Surrogate-model predictions

Within surrogate r2SCAN+rVV10, Cu6Sn5(100) grown on GaAs(110) (remark: this method failed a lab check: work of separation) is found to have a work of separation W_sep of 1.09 J/m^2.

Y2BiO2(001) grown on Ge(110) was studied in surrogate r2SCAN+rVV10 (remark: this method failed a lab check: work of separation), where its work of separation W_sep equals 2.45 J/m^2.

Within surrogate r2SCAN+rVV10, Fd-3m TiW(111) [bcc (111)] on P63/mmc Al5C3N(0001) (remark: this method failed a lab check: work of separation) is found to have a work of separation W_sep of 2.26 J/m^2.

Pr2O2Se(0001) grown on BaGeF6(11-20) was studied in surrogate r2SCAN+rVV10, where its work of separation W_sep equals 0.71 J/m^2.

Within surrogate r2SCAN+rVV10, hexagonal NbN(10-11) grown on Ti5Al2C3(0001) is found to have a work of separation W_sep of 3.9 J/m^2.

Ac(111) grown on Nb(100) was studied in surrogate r2SCAN+rVV10, where its work of separation W_sep equals 2.51 J/m^2.

Within surrogate r2SCAN+rVV10, Pd4Se(001) grown on Sr2Sn(100) (remark: this method failed a lab check: work of separation) is found to have a work of separation W_sep of 2.78 J/m^2.

Within surrogate r2SCAN+rVV10, P6/mmm MgB2(0001) on P4/mbm Hf3Ge2(111) is found to have a work of separation W_sep of 4.72 J/m^2.

Within surrogate r2SCAN+rVV10, an Ag(001) coating on Mo-terminated Mo3Si(110) (A15 type) (remark: this method has passed no lab check, and failed one on pairs that react) is found to have a work of separation W_sep of 2.63 J/m^2.

Within surrogate r2SCAN+rVV10, MgGeAs2(110) grown on ThCl4(101) is found to have a work of separation W_sep of 0.41 J/m^2.

Cu(110) grown on MnPt(001) was studied in surrogate r2SCAN+rVV10, where its work of separation W_sep equals 3.38 J/m^2.

Ba2ZnAs2(110) grown on CaF2(111) was studied in surrogate r2SCAN+rVV10, where its work of separation W_sep equals 0.3 J/m^2.

Within surrogate r2SCAN+rVV10, Sb(0001) grown on Zr5Te4(100) is found to have a work of separation W_sep of 0.4 J/m^2.

Within surrogate r2SCAN+rVV10, LaRhO3(110) grown on Li2O(111) is found to have a work of separation W_sep of 1.07 J/m^2.

Within surrogate r2SCAN+rVV10, P21/c LaVO4(001) on Fm-3m BaTe(100) is found to have a work of separation W_sep of 0.68 J/m^2.

W5Si3(101) grown on LuMg(110) was studied in surrogate r2SCAN+rVV10, where its work of separation W_sep equals 3.33 J/m^2.